* Mg8Zn12Mo5Pt25 (P4/mmm): ML-r²SCAN log moment slope with log volume 3.27
* Sr2LaRuO6 (Fm-3m): ML-r²SCAN log moment slope with log volume 0.15
* CrNbMoO6 (P4_2nm): ML-r2SCAN+U log moment slope with log volume 0.31
* Ba2MnPt3As4 (P-4m2): ML-r2SCAN+rVV10 log moment slope with log volume 0.33
* VSbO5 (P21): ML-r2SCAN+U log moment slope with log volume 0.08
* Cu3Ag (P4/mmm): ML-r²SCAN log moment slope with log volume 1.26
* NiV4Rh5 (P4/mmm): ML-r²SCAN log moment slope with log volume 4.89
* CaNiSb2 (P4/nmm): ML-r²SCAN log moment slope with log volume 2.84
* V2Au (C2/m): ML-r²SCAN log moment slope with log volume 4.47
* MnZrCoCu (I4/mmm): ML-r²SCAN log moment slope with log volume 0.78
* CaCuF5 (C2/m): ML-r²SCAN log moment slope with log volume -0.01
* NaMn(SO4)2 (P-1): ML-r²SCAN log moment slope with log volume 0.08